Machine-learning estimates, not calculations

## 4H-SiC, nearest-neighbour configuration of the Zn-on-C substitution and Sc on the C sublattice
ML-predicted HSE06 results
association energy for Sc_C(-1) + Zn_C(-1) → Sc_C–Zn_C(-2): 0.59 eV

## tetragonal SrTiO3 [I4/mcm], single La atom replacing Sr with one Al atom in place of a host Sr atom as its nearest neighbour
ML-predicted HSE06 results
complex binding energy, Al_Sr(+1) + La_Sr(+1) → Al_Sr–La_Sr(+2): -0.11 eV

## HfO2 [Pca21], extra, interstitial Cu atom beside Al replacing a Hf atom
ML-HSE06 results
remark: shallow levels aren't counted
E(+3/+2) − E_VBM: 0.43 eV

## bulk 2H-WS2, nitrogen atom at an interstitial site beside lithium at a tungsten site
ML-estimated HSE06 results
binding energy associated with Li_W(-1) + N_i(0) → Li_W–N_i(-1): 1.92 eV

## α-quartz SiO2 [P3221], As on Si's site next to interstitial K
ML-predicted HSE06 results
binding energy with pair and constituents neutral: 4.86 eV

## wurtzite BeO, complex of Mg in place of one Be atom and a Cr_i interstitial
ML-estimated HSE06 results
pair binding energy at total charge +2: 0.24 eV

## bixbyite In2O3, Br replacing an O atom paired with Ca on the In site
ML-estimated HSE06 results
remark: shallow levels aren't counted
transition level for +2/0 relative to the VBM: 0.81 eV

## zinc-blende ZnS, substitutional sodium on the zinc sublattice beside cadmium replacing a zinc atom
estimated HSE06 results
charge-neutral pair binding energy: 0.6 eV

## garnet Y3Al5O12, interstitial Ta atoms [+3]
ML-predicted r2SCAN results
migration barrier: 1.43 eV

## wurtzite ZnO, first-neighbour pair formed by the N-on-O substitution and an extra Cl atom between lattice sites
surrogate HSE06 results
pair binding energy (N_O(+3) + Cl_i(+1) → N_O–Cl_i(+4)): -0.86 eV

## wurtzite GaN [P63mc], complex of Si on the Ga site and an extra, interstitial C atom
surrogate HSE06 results
binding energy (positive if they attract) (Si_Ga(+1) + C_i(-1) → Si_Ga–C_i(0)): 1.05 eV

## monoclinic ZrO2, Hf on Zr's site next to In on Zr's site
ML-estimated HSE06 results
binding energy with the Fermi level at the conduction band's bottom: 0.01 eV

## cubic Y2O3 [Ia-3], Sc in place of one Y atom beside a Hf atom occupying an Y site
surrogate HSE06 results
binding energy (positive if they attract) (between neutral defects): 0.19 eV

## α-Al2O3 [R-3c], manganese in place of one aluminum atom beside a C_Al substitution
ML-estimated HSE06 results
remark: shallow levels aren't counted
ε(+1/0) referenced to the valence band edge: 3.08 eV

## crystalline InGaZnO4, with Ga and Zn ordered in rows, complex of a single Sn atom replacing In and Fe substituting for In at nearest-neighbour separation
surrogate HSE06 results
energy gain upon Fe_In(+1) + Sn_In(+1) → Fe_In–Sn_In(+2): -0.31 eV

## ZnTe [F-43m], Nb on Zn's site next to interstitial H
surrogate HSE06 results
remark: shallow levels aren't counted
+2/0 level relative to the VBM: 0.7 eV